All values below are estimates from a machine-learned model of what the named method would give, not calculations or measurements. Some random noise has been added.

The predicted segregation energy (dopant energy at the best interface site minus that inside the semiconductor) for P at a site normally held by Si at the interface of Mo₃P (relaxed from COD 4333614) on Si (111) (remark: an idealized interface), using ML-DFT (r2SCAN), is about -0.84 eV.
Estimated segregation energy per dopant atom for interstitial Hf at the interface of Si₃Ge (001) with an overlayer of a-Ga₂O₃ (remark: an idealized interface; a learned potential made the glass) (ML-DFT (r2SCAN)): -4.7 eV.
For a system consisting of the O interstitial placed at the Y₂Au (relaxed from COD 2018284)-on-Si (110) interface (remark: an idealized interface), the ML-DFT (r2SCAN) interfacial segregation energy (energy at the preferred interface site, taking the semiconductor interior as zero) is -2.13 eV.
The interfacial segregation energy (energy at the preferred interface site, taking the semiconductor interior as zero) obtained with ML-DFT (r2SCAN) for a substitutional Bi atom in the interfacial region of Zr₅Ge₃/SiGe (001) (remark: an idealized interface) is -1.6 eV.
With the ML-DFT (r2SCAN) functional, the dopant segregation energy (best interface site relative to the semiconductor interior, negative if the interface is preferred) for the C_Si substitutional defect at the interface of Au₂Ga on Si (110) (remark: an idealized interface) works out to -0.10 eV.
